## Na2GeSiS4 (space group Pmn21), Ge migration by the vacancy mechanism, charge: 1, path: the easiest
ML-HSE06 on a learned potential's paths results
migration barrier E_m: 0.90 eV

## CoAl(110) deposited on anti-rutile-type Ti2N(110)
ML-r2SCAN+rVV10 results
remark: this method failed a lab check
work of separation: 3.21 J m-2